Estimates for ideal, clean interfaces

{"formula": "BaB2O4(11-20) (R3c)/RbLuSe2(0001) (R-3m) stack", "xc": "ML-estimated r²SCAN+rVV10", "work of separation [J/m²]": 0.77}
{"formula": "CuAu3(110) (Pm-3m)/RuSi(100) (P2_13) stack", "xc": "ML-estimated r²SCAN+rVV10", "remark": "this method failed a lab check: work of separation", "work of separation [J/m²]": 2.84}